Estimates, from a fitted model

If I recall correctly, Cu0.8Ag0.2SbSe2 (Pnma) has an ML-estimated band gap energy of 1.17 electron volts.